an ML model of a learned potential predicts that amorphous Si₀.₆₈Sr₀.₃₂O₁.₆₈ has a density of 3.03 g/cm³.
an ML model of a learned potential predicts that amorphous As₃₇Sb₆Se₂₁Te₃₆ has a density of 5.08 g/cm³.